In place of calculations or measurements, all entries below give a machine-learned model's estimate of what the named method would yield. Some random noise has been added.

For reference, the estimated HSE06 trap binding energy (last interstitial only, all species neutral, positive if trapped) for a vacancy whose nearest neighbours include three Te in silicon with an interstitial N atom attached is about 1.48 eV.
In this work, the binding energy (energy released when two neutral defects form a neutral pair) for a complex of interstitial F and Cu substituting for Si at nearest-neighbour separation in SiGe at the estimated HSE06 level is 0.52 eV.
Going by estimated HSE06, the defect binding energy (pair and separate parts all uncharged, positive means bound) for the nearest-neighbour configuration of the In-on-Ge substitution and the Ni_Ge substitutional defect in SiGe, ordered as zinc blende (the real alloy is random) should be about 0.6 eV.
The short answer is that the estimated HSE06 capture energy (drop in energy on adding one neutral interstitial to the neutral cluster) for the complex formed when an interstitial B atom joins a single Se4V defect in silicon is 2.8 eV.
Going by estimated HSE06, the complex binding energy (sum of the two neutral formation energies minus that of the neutral pair) for substitutional Mn on the Si site adjacent to Cu at a site normally held by Si in Si (Fd-3m) should be about 0.9 eV.
The estimated HSE06 functional places the trap binding energy (last interstitial only, all species neutral, positive if trapped) for the defect in Si (Fd-3m) made by adding the S interstitial to the dopant-decorated vacancy As4V at 0.73 eV.
